Formula	Symmetry	Functional	Highest plasma frequency ω_p in any direction [eV]
Ca6IrAg2	P21/c	ML-DFT-r2SCAN	2.62